Machine-learning estimates, not calculations

formula, space group, case, theory, result
α-quartz SiO2, -, "nearest-neighbor pair of an extra, interstitial H atom and Na substituting for Si", surrogate HSE06, binding energy (positive if they attract) (Na_Si(-3) + H_i(+1) → Na_Si–H_i(-2)) 4.21 eV
cubic BN, -, As_B substitution next to a C atom occupying a N site, ML-estimated HSE06, binding energy (positive if they attract) (Fermi level at the conduction band's bottom) 0.62 eV
cubic Y2O3, Ia-3, Mn on Y's site next to a vacancy of Y, ML-estimated HSE06, stabilization energy of the pair in Mn_Y(+1) + v_Y(-3) → Mn_Y–v_Y(-2) 1.32 eV
hexagonal La2O3, -, Sc substituting for La beside substitutional S on the O sublattice, ML-predicted HSE06, "energy lowering upon pairing, S_O(0) + Sc_La(-1) → S_O–Sc_La(-1) 0.63 eV"